Estimates for ideal, clean interfaces

Calculations on W (110) bonded to PtSi (011) with ML-predicted r2SCAN+rVV10 (remark: this method has passed no lab check, and failed one on pairs that react) yield a reversible work per unit area to separate the interface into two free surfaces of 3.83 J/m^2.
Calculations on RuTe2 (100) covered by TiAlN2 (001) [rock salt (100)] with ML-predicted r2SCAN+rVV10 (remark: this method failed a lab check: work of separation) yield a work per unit area to separate the interface into two free surfaces of 1.62 J/m^2.
Calculations on ZrTe (10-10) covered by Ta2B (001) with ML-predicted r2SCAN+rVV10 yield a work per unit area to separate the interface into two free surfaces of 1.92 J/m^2.
With ML-predicted r2SCAN+rVV10, we obtain for Li (111) covered by V3B2 (100) a work per unit area to separate the interface into two free surfaces of 2.51 J/m^2.
Calculations on P63/mcm Sc5Ge3(10-10) on P4/mmm NbIr(110) with ML-predicted r2SCAN+rVV10 yield a work per unit area to separate the interface into two free surfaces of 4 J/m^2.
Calculations on FeCo (110) covered by LaS (100) with ML-predicted r2SCAN+rVV10 yield a work per unit area to separate the interface into two free surfaces of 1.73 J/m^2.
Calculations on YGe3 (010) covered by In (001) with ML-predicted r2SCAN+rVV10 yield a work per unit area to separate the interface into two free surfaces of 1.63 J/m^2.
Calculations on K2S (111) covered by Lu (0001) with ML-predicted r2SCAN+rVV10 (remark: this method failed a lab check: work of separation) yield a work per unit area to separate the interface into two free surfaces of 0.48 J/m^2.